Estimated by a model fitted to DFT

| Crystal | Theory | Remark | Work of separation [J/m²] |
|---|---|---|---|
| Fm-3m SrF2(110) on Pna21 BiInO3(010) | ML-predicted r2SCAN+rVV10 | - | 0.85 |
| Pnma BaBr2(001) on Fm-3m ZrO2(111) | ML-predicted r2SCAN+rVV10 | - | 0.49 |
| Cmcm FeAl6(001) on Pnma Nb2C(201) | ML-predicted r2SCAN+rVV10 | - | 3.81 |
| Fd-3m LaPt2(111) on Fm-3m Ca(110) | ML-predicted r2SCAN+rVV10 | - | 2.22 |
| Be(0001) on top of Sr-terminated orthorhombic perovskite-type SrZrO<sub>3</sub>(010) | ML-predicted r2SCAN+rVV10 | this method failed a lab check: a work of adhesion's change between two substrates | 1.02 |
| CoAl(110) on top of α-MoB-type WB(110) | ML-predicted r2SCAN+rVV10 | this method has passed no lab check, and failed one on pairs that react | 3.92 |
| C2/m CuAl(001) on Im-3 IrAs3(100) | ML-predicted r2SCAN+rVV10 | this method failed a lab check: work of separation | 2.07 |
| CsCl-type ErMg(111) on top of cubic SiC<sub>2</sub>N<sub>4</sub>(111) | ML-predicted r2SCAN+rVV10 | this method failed a lab check: work of separation | 2.12 |
| FeSi-type PdGa(110) on top of B2 ThTe(111) | ML-predicted r2SCAN+rVV10 | - | 3.04 |
| hexagonal Tm(10-11) on top of cubic YbHg(100) | ML-predicted r2SCAN+rVV10 | - | 2.43 |
| orthorhombic GeS(100) on top of trigonal CaMg<sub>2</sub>N<sub>2</sub>(0001) | ML-predicted r2SCAN+rVV10 | - | 0.62 |
| Pnma YFeO3(100) on Pm-3m K3OI(100) | ML-predicted r2SCAN+rVV10 | - | 1.53 |
| Pm-3m LaSn3(100) on Cmcm SrSn(001) | ML-predicted r2SCAN+rVV10 | - | 1.19 |
| GdFeO3-type SrRuO<sub>3</sub>(010) on top of mullite-type Bi<sub>2</sub>Al<sub>4</sub>O<sub>9</sub>(001) | ML-predicted r2SCAN+rVV10 | this method failed a lab check: work of separation | 1.22 |
| orthorhombic Cu<sub>3</sub>Sn(100) on top of tetragonal LuPO<sub>4</sub>(100) | ML-predicted r2SCAN+rVV10 | this method failed a lab check: work of separation | 0.44 |
| cubic HoTe(100) on top of hexagonal PtSb(10-11) | ML-predicted r2SCAN+rVV10 | - | 1.76 |
| tetragonal ZrSiS(001) on top of orthorhombic Ba<sub>2</sub>ZnBi<sub>2</sub>(010) | ML-predicted r2SCAN+rVV10 | this method failed a lab check: work of separation | 0.67 |
| hexagonal NiSb(0001) on top of cubic YPd<sub>3</sub>(111) | ML-predicted r2SCAN+rVV10 | - | 3.09 |
| I4/mcm W5Si3(110) on I4/mmm Ca4Bi2O(001) | ML-predicted r2SCAN+rVV10 | this method failed a lab check: work of separation | 1.43 |
| orthorhombic MoP<sub>2</sub>(010) on top of tetragonal MgSiAs<sub>2</sub>(100) | ML-predicted r2SCAN+rVV10 | this method failed a lab check: work of separation | 1.05 |
| orthorhombic Nb<sub>2</sub>B<sub>3</sub>(010) on top of α-Ti<sub>3</sub>SiC<sub>2</sub>(0001) | ML-predicted r2SCAN+rVV10 | - | 4.4 |
| γ-Ni(111) on top of cubic Cs<sub>2</sub>TeCl<sub>6</sub>(111) | ML-predicted r2SCAN+rVV10 | this method failed a lab check: work of separation | 0.79 |
| antifluorite Rh<sub>2</sub>P(100) on top of trigonal CaCd<sub>2</sub>As<sub>2</sub>(0001) | ML-predicted r2SCAN+rVV10 | this method failed a lab check: work of separation | 2.32 |
| P63/mmc Cr2AlC(0001) on Fm-3m LaSb(100) | ML-predicted r2SCAN+rVV10 | - | 2.49 |
| cubic RbCl(100) on top of scheelite-type CaZnF<sub>4</sub>(001) | ML-predicted r2SCAN+rVV10 | - | 0.36 |
| CuAu-type NbIr(100) on top of SnSe(010) [Cmcm] | ML-predicted r2SCAN+rVV10 | this method failed a lab check: work of separation | 2.45 |
| hexagonal NiSb(0001) on top of tetragonal NbAs(101) | ML-predicted r2SCAN+rVV10 | - | 2.75 |
| CoAl(110) on top of ilmenite-type ZnTiO<sub>3</sub>(10−14) | ML-predicted r2SCAN+rVV10 | this method failed a lab check: a work of adhesion's change between two substrates | 1.82 |
| NiAl(110) on top of ZrO<sub>2</sub>(001) (baddeleyite type) | ML-predicted r2SCAN+rVV10 | this method failed a lab check: a work of adhesion's change between two substrates | 1.26 |
| Be(0001) on top of tugarinovite-type WO<sub>2</sub>(100) | ML-predicted r2SCAN+rVV10 | this method has passed no lab check, and failed one on pairs that react | 1.65 |
| fcc Cu(110) on top of cubic SrCl<sub>2</sub>(111) | ML-predicted r2SCAN+rVV10 | this method failed a lab check: work of separation | 0.48 |
| TiSi<sub>2</sub>(001) [Fddd] on top of full-Heusler Co<sub>2</sub>MnSn(110) | ML-predicted r2SCAN+rVV10 | - | 3.72 |